# Approximate values from a learned model for materials that may not exist (not simulated directly)

crystal, method, remark, electron barrier from the first layer into the second [eV]
"Al0.125Ga0.875As/In0.5625Al0.4375As0.4375P0.5625, (001) orientation, at the in-plane lattice constant of GaAs", ML-HSE06 + spin-orbit coupling, this method failed a lab check, 0.2
Si0.875Sn0.125/Si0.15625Ge0.84375 on Ge(110), ML-HSE06 + spin-orbit coupling, this method failed a lab check, 0.3
Al0.125Ga0.875N/Mg0.3125Cd0.1875Zn0.5O on ZnO(0001), ML-HSE06 + spin-orbit coupling, this method failed a lab check, -0.5
"CdS0.125Se0.875/Hg0.6875Zn0.3125S0.375Te0.625, (001) orientation, at the in-plane lattice constant of InAs", ML-HSE06 + spin-orbit coupling, this method failed a lab check, -0.3
"GaAs0.875P0.125/In0.375Al0.625P, (001) orientation, at the in-plane lattice constant of GaAs", ML-HSE06 + spin-orbit coupling, this method failed a lab check, 0.0
"Zn0.4375Cd0.5625Se/Zn0.3125Cd0.6875Se, (110) orientation, at the in-plane lattice constant of GaAs0.5P0.5", ML-HSE06 + spin-orbit coupling, this method failed a lab check, -0.1
"MgSe0.25Te0.75/CdTe, (001) orientation, at the in-plane lattice constant of MgTe", ML-HSE06 + spin-orbit coupling, this method failed a lab check, -0.8
AlP0.625Sb0.375/Si0.03125Ge0.96875 on Si0.46875Ge0.53125(110), ML-HSE06 + spin-orbit coupling, this method failed a lab check, 0.4
InAs0.3125P0.6875/In0.5Al0.5As0.75Sb0.25 on InP(001), ML-HSE06 + spin-orbit coupling, this method failed a lab check, 0.4
"GaAs/GaAs0.5625P0.4375, (110) orientation, at the in-plane lattice constant of In0.1875Ga0.8125P", ML-HSE06 + spin-orbit coupling, this method failed a lab check, 0.2
In0.5625Al0.4375As0.875Sb0.125/In0.1875Al0.8125Sb on In0.375Al0.625As(110), ML-HSE06 + spin-orbit coupling, this method failed a lab check, 0.1
"Zn0.625Cd0.375Te/In0.125Ga0.875Sb, (001) orientation, at the in-plane lattice constant of InP", ML-HSE06 + spin-orbit coupling, this method failed a lab check, -0.3
"In0.125Al0.875P/GaAs0.5P0.5, (001) orientation, at the in-plane lattice constant of GaP", ML-HSE06 + spin-orbit coupling, this method failed a lab check, 0.5
"Hg0.4375Zn0.5625Te/Al0.625Ga0.375Sb, (110) orientation, at the in-plane lattice constant of AlSb", ML-HSE06 + spin-orbit coupling, this method failed a lab check, 0.6
Zn0.625Cd0.375S0.375Te0.625/Al0.75Ga0.25As on GaP0.75Sb0.25(001), ML-HSE06 + spin-orbit coupling, this method failed a lab check, 0.2
In0.625Ga0.375As/Hg0.375Mg0.625S on InP(001), ML-HSE06 + spin-orbit coupling, this method failed a lab check, 0.3
Al0.1875Ga0.8125N/In0.25Ga0.75N on In0.25Ga0.75N(0001), ML-HSE06 + spin-orbit coupling, this method failed a lab check, -0.7
"Cd0.4375Mg0.5625Se/Al0.1875Ga0.8125As, (001) orientation, at the in-plane lattice constant of Al0.75Ga0.25As", ML-HSE06 + spin-orbit coupling, this method failed a lab check, 0.2
In0.0625Ga0.9375As/AlAs0.125P0.4375Sb0.4375 on InAs0.1875P0.8125(001), ML-HSE06 + spin-orbit coupling, this method failed a lab check, 0.5
In0.4375Al0.25Ga0.3125As0.375P0.625/In0.375Ga0.625As on GaAs(001), ML-HSE06 + spin-orbit coupling, this method failed a lab check, -0.5
GaSb/Hg0.3125Mg0.6875S on ZnSe(110), ML-HSE06 + spin-orbit coupling, this method failed a lab check, -0.2
"Zn0.875Mg0.125S/GaAs0.1875P0.8125, (110) orientation, at the in-plane lattice constant of In0.4375Ga0.5625As", ML-HSE06 + spin-orbit coupling, this method failed a lab check, -0.1
In0.8125Ga0.1875As0.5625P0.4375/Al0.875Ga0.125Sb on InP(001), ML-HSE06 + spin-orbit coupling, this method failed a lab check, 0.8
"In0.375Ga0.625As0.8125P0.1875/In0.4375Al0.5625As0.1875P0.8125, (001) orientation, at the in-plane lattice constant of GaAs", ML-HSE06 + spin-orbit coupling, this method failed a lab check, 0.4
"Hg0.375Cd0.125Mg0.5Te/Hg0.625Cd0.375Te, (110) orientation, at the in-plane lattice constant of CdTe", ML-HSE06 + spin-orbit coupling, this method failed a lab check, -0.7
"Al0.75Ga0.25As0.5625Sb0.4375/In0.5Ga0.5As0.875Sb0.125, (001) orientation, at the in-plane lattice constant of InP", ML-HSE06 + spin-orbit coupling, this method failed a lab check, -0.9
"Al0.9375Ga0.0625As0.875Sb0.125/In0.3125Al0.6875As0.3125Sb0.6875, (001) orientation, at the in-plane lattice constant of InP", ML-HSE06 + spin-orbit coupling, this method failed a lab check, 0.3
"GaAs0.8125Sb0.1875/Si0.5Ge0.5, (001) orientation, at the in-plane lattice constant of Si", ML-HSE06 + spin-orbit coupling, this method failed a lab check, -0.2
"Hg0.5625Cd0.4375Se/In0.4375Ga0.5625P, (001) orientation, at the in-plane lattice constant of AlP", ML-HSE06 + spin-orbit coupling, this method failed a lab check, 1.3
"GaAs0.8125P0.1875/Al0.875Ga0.125As, (001) orientation, at the in-plane lattice constant of GaAs", ML-HSE06 + spin-orbit coupling, this method failed a lab check, 0.0
In0.5Ga0.5P/Al0.3125Ga0.6875As0.4375P0.5625 on GaAs(110), ML-HSE06 + spin-orbit coupling, this method failed a lab check, 0.1
"CdSe/In0.9375Al0.0625As0.8125Sb0.1875, (001) orientation, at the in-plane lattice constant of ZnTe", ML-HSE06 + spin-orbit coupling, this method failed a lab check, -0.1